Estimates, from a fitted model

# ML-estimated band-gap energy [electronvolts]; ML-estimated atomic volume Ω [Å³/atom]; ML-estimated bulk modulus B [GPa]; ML-estimated thermal conductivity k [W m⁻¹ K⁻¹]
BCuAg2Se4, 1.17 20.9 61 1.4
S2O5I2, 3.71 21.5 12.1 2.3
NaSm4NiO8, 2.59 13.03 138 1.5
K2SrGeS4, 3.76 26.2 26.8 1.3
EuOsFO3, 1.27 12.91 138 3.5
CsYTe2.97W0.03O8, 3.41 17.73 37.9 1.1
CsK2P, 1.14 35.0 17.7 0.74
Lu4Hf3Se12, 1.12 25.3 47.9 1.3